# Approximate values from a learned model

[ML-r2SCAN with hybrid band edges] ML WSe2 channel with an a-LaO0.6N0.6 dielectric (remark: a learned potential made the glass; this method failed a lab check): conduction band lineup (La1O0.6N0.6 measured from WSe2) = 1.50 eV
[ML-r2SCAN with hybrid band edges] amorphous Hf0.9Ti0.1O2 on monolayer MoTe2 (remark: a learned potential made the glass; this method failed a lab check): conduction band lineup (Hf0.9Ti0.1O2 measured from MoTe2) = 1.37 eV
[ML-r2SCAN with hybrid band edges] Si channel with an a-Ti0.6Zn0.4O1.6 dielectric (remark: a learned potential made the glass; this method failed a lab check): conduction band lineup (Ti0.6Zn0.4O1.6 measured from Si) = 0.40 eV
[ML-r2SCAN with hybrid band edges] amorphous Al0.7Sc0.3Se1.29N0.14 on GaN (remark: a learned potential made the glass; this method failed a lab check): conduction band lineup (Al0.7Sc0.3Se1.29N0.14 measured from GaN) = 1.47 eV
[ML-r2SCAN with hybrid band edges] AlGaAs2 channel with an a-PrO1.09P0.27 dielectric (remark: a learned potential made the glass; this method failed a lab check; 4f levels left out): conduction band lineup (Pr1O1.09P0.27 measured from AlGaAs2) = 0.88 eV
[ML-r2SCAN with hybrid band edges] amorphous Ca2Sc2O5 on monolayer WSe2 (remark: a learned potential made the glass; this method failed a lab check): conduction band lineup (Ca2Sc2O5 measured from WSe2) = 2.74 eV
[ML-r2SCAN with hybrid band edges] Si channel with an a-Ca2Ga2O5 dielectric (remark: a learned potential made the glass; this method failed a lab check): conduction band lineup (Ca2Ga2O5 measured from Si) = 0.58 eV
[ML-r2SCAN with hybrid band edges] ML MoS2 channel with an a-Y0.9Ge0.1O1.55 dielectric (remark: a learned potential made the glass; this method failed a lab check): conduction band lineup (Y0.9Ge0.1O1.55 measured from MoS2) = 3.32 eV
[ML-r2SCAN with hybrid band edges] GaSb channel with an a-B0.8Ti0.2O1.6 dielectric (remark: a learned potential made the glass; this method failed a lab check): conduction band lineup (B0.8Ti0.2O1.6 measured from GaSb) = 2.16 eV
[ML-r2SCAN with hybrid band edges] SiGe channel with an a-Ta0.9Sc0.1O2.4 dielectric (remark: a learned potential made the glass; this method failed a lab check): conduction band lineup (Ta0.9Sc0.1O2.4 measured from SiGe) = 1.04 eV
[ML-r2SCAN with hybrid band edges] 4H-SiC channel with an a-Al0.5Ti0.5O1.07N0.46 dielectric (remark: a learned potential made the glass; this method failed a lab check): conduction band lineup (Al0.5Ti0.5O1.07N0.46 measured from 4H-SiC) = -0.46 eV
[ML-r2SCAN with hybrid band edges] amorphous Lu0.7Si0.3O1.65 on 3C-SiC (remark: a learned potential made the glass; this method failed a lab check): conduction band lineup (Lu0.7Si0.3O1.65 measured from 3C-SiC) = 3.07 eV
[ML-r2SCAN with hybrid band edges] GaN channel with an a-Nb0.9La0.1O2.4 dielectric (remark: a learned potential made the glass; this method failed a lab check): conduction band lineup (Nb0.9La0.1O2.4 measured from GaN) = 0.90 eV
[ML-r2SCAN with hybrid band edges] Si channel with an a-N0.9Nb0.1O2.5 dielectric (remark: a learned potential made the glass; this method failed a lab check): conduction band lineup (N0.9Nb0.1O2.5 measured from Si) = 1.65 eV
[ML-r2SCAN with hybrid band edges] InGaAs2 channel with an a-Mg0.7Ti0.3O1.3 dielectric (remark: a learned potential made the glass; this method failed a lab check): conduction band lineup (Mg0.7Ti0.3O1.3 measured from InGaAs2) = 2.43 eV
[ML-r2SCAN with hybrid band edges] 4H-SiC channel with an a-Si0.7Ge0.3O2 dielectric (remark: a learned potential made the glass; this method failed a lab check): conduction band lineup (Si0.7Ge0.3O2 measured from 4H-SiC) = 1.92 eV
[ML-r2SCAN with hybrid band edges] GaAs channel with an a-Al0.9Ga0.1O1.5 dielectric (remark: a learned potential made the glass; this method failed a lab check): conduction band lineup (Al0.9Ga0.1O1.5 measured from GaAs) = 1.81 eV
[ML-r2SCAN with hybrid band edges] Ge channel with an a-Be0.8Ge0.2O1.11Er0.12 dielectric (remark: a learned potential made the glass; this method failed a lab check; 4f levels left out): conduction band lineup (Be0.8Ge0.2O1.11Er0.12 measured from Ge) = 2.84 eV
[ML-r2SCAN with hybrid band edges] ML WSe2 channel with an a-SiO0.8N0.8 dielectric (remark: a learned potential made the glass; this method failed a lab check): conduction band lineup (Si1O0.8N0.8 measured from WSe2) = 1.75 eV
[ML-r2SCAN with hybrid band edges] AlGaAs2 channel with an a-Ti0.8Al0.2O1.9 dielectric (remark: a learned potential made the glass; this method failed a lab check): conduction band lineup (Ti0.8Al0.2O1.9 measured from AlGaAs2) = 0.00 eV
[ML-r2SCAN with hybrid band edges] ML MoSe2 channel with an a-Si0.9Ba0.1O1.9 dielectric (remark: a learned potential made the glass; this method failed a lab check): conduction band lineup (Si0.9Ba0.1O1.9 measured from MoSe2) = 2.40 eV
[ML-r2SCAN with hybrid band edges] amorphous Ga0.8Si0.2O1.6 on SiGe (remark: a learned potential made the glass; this method failed a lab check): conduction band lineup (Ga0.8Si0.2O1.6 measured from SiGe) = 0.24 eV
[ML-r2SCAN with hybrid band edges] 3C-SiC channel with an a-La0.9Lu0.1O0.91N0.39 dielectric (remark: a learned potential made the glass; this method failed a lab check): conduction band lineup (La0.9Lu0.1O0.91N0.39 measured from 3C-SiC) = 1.30 eV
[ML-r2SCAN with hybrid band edges] ML MoSe2 channel with an a-YO1.29N0.14 dielectric (remark: a learned potential made the glass; this method failed a lab check): conduction band lineup (Y1O1.29N0.14 measured from MoSe2) = 2.79 eV